Surrogate-model predictions

At the ML-r²SCAN+rVV10 level, Ti₂AlC (0001) covered by NiB (110) shows an ideal work of separation of 4.87 J m-2.

At the ML-r²SCAN+rVV10 level, CuBSe₂ (101) covered by La₂BiO₂ (103) (remark: this method failed a lab check: work of separation) shows an ideal work of separation of 0.98 J m-2.